Machine-learning estimates, not calculations

## Fd-3m ZrW2(100) on P63mc ZnO(10-10)
surrogate r2SCAN+rVV10 results
remark: this method failed a lab check: work of separation
ideal work of separation (W_sep): 2.94 J/m2

## antifluorite Na2Te (111)/cubic GaN (110) stack
surrogate r2SCAN+rVV10 results
ideal work of separation (W_sep): 0.9 J/m2

## cubic NaCl (100)/cubic Xe (100) stack
surrogate r2SCAN+rVV10 results
ideal work of separation (W_sep): 0.12 J/m2

## cubic ScPt (110)/cubic LaH2 (110) stack
surrogate r2SCAN+rVV10 results
ideal work of separation (W_sep): 1.42 J/m2

## tetragonal Mo5Si3 (100)/rhombohedral MgCN2 (01-12) stack
surrogate r2SCAN+rVV10 results
remark: this method failed a lab check: work of separation
ideal work of separation (W_sep): 1.11 J/m2

## hexagonal Co (10-10)/trigonal PtSe2 (0001) stack
surrogate r2SCAN+rVV10 results
ideal work of separation (W_sep): 1.58 J/m2

## bcc Cr (111)/chalcopyrite AgAlTe2 (110) stack
surrogate r2SCAN+rVV10 results
remark: this method failed a lab check: work of separation
ideal work of separation (W_sep): 1.83 J/m2

## Li(110) on LaPO4(001) (monazite structure)
surrogate r2SCAN+rVV10 results
remark: this method failed a lab check: a work of adhesion's change between two substrates
separation work: 1.1 J/m2

## CrB-type TaB (001)/monoclinic Cu2SnS3 (010) stack
surrogate r2SCAN+rVV10 results
remark: this method failed a lab check: work of separation
ideal work of separation (W_sep): 2.7 J/m2

## L12 Ni3Si (111)/zinc-blende ZnTe (111)B stack
surrogate r2SCAN+rVV10 results
remark: this method failed a lab check: work of separation
ideal work of separation (W_sep): 1.28 J/m2

## bcc Nb (111)/rhombohedral Ba2PCl (01-12) stack
surrogate r2SCAN+rVV10 results
remark: this method failed a lab check: work of separation
ideal work of separation (W_sep): 1.16 J/m2

## tetragonal MoO2 (001)/cubic antiperovskite Ca3PN (110) stack
surrogate r2SCAN+rVV10 results
remark: this method failed a lab check: work of separation
ideal work of separation (W_sep): 1.77 J/m2

## Pnnm NiSb2(101) on R-3m BaTiF6(11-20)
surrogate r2SCAN+rVV10 results
remark: this method failed a lab check: work of separation
ideal work of separation (W_sep): 0.25 J/m2

## orthorhombic Sr3P4 (100)/tetragonal MnO2 (100) stack
surrogate r2SCAN+rVV10 results
ideal work of separation (W_sep): 1.63 J/m2

## trigonal GeO2 (10-10)/rhombohedral Bi2Te2Se (0001) stack
surrogate r2SCAN+rVV10 results
ideal work of separation (W_sep): 0.62 J/m2

## Im-3m Li(100) on I4/mmm TiGa3(112)
surrogate r2SCAN+rVV10 results
ideal work of separation (W_sep): 1.6 J/m2

## TiAl(101) on Nb2O5(100) (B-type pentoxide structure)
surrogate r2SCAN+rVV10 results
remark: this method failed a lab check: a work of adhesion's change between two substrates
separation work: 2.07 J/m2

## body-centered tetragonal In (110)/CsCl-type SmRh (111) stack
surrogate r2SCAN+rVV10 results
ideal work of separation (W_sep): 2.56 J/m2

## cubic LaRh2 (100)/monoclinic La2Si2O7 (011) stack
surrogate r2SCAN+rVV10 results
remark: this method failed a lab check: work of separation
ideal work of separation (W_sep): 2.03 J/m2

## orthorhombic Y3Ge5 (001)/CsCl-type PrHg (110) stack
surrogate r2SCAN+rVV10 results
ideal work of separation (W_sep): 1.76 J/m2

## Pnma PdSi(101) on Im-3m Fe(100)
surrogate r2SCAN+rVV10 results
ideal work of separation (W_sep): 3.43 J/m2

## cubic Co2MnGa (110)/trigonal Ag2F (10-10) stack
surrogate r2SCAN+rVV10 results
ideal work of separation (W_sep): 2.19 J/m2

## tetragonal CoSn2 (110)/hexagonal Ho (0001) stack
surrogate r2SCAN+rVV10 results
ideal work of separation (W_sep): 3.03 J/m2

## quartz-type GeO2 (0001) covered by Cd (0001)
surrogate r2SCAN+rVV10 results
remark: this method failed a lab check: a work of adhesion's change between two substrates
separation work: 0.42 J/m2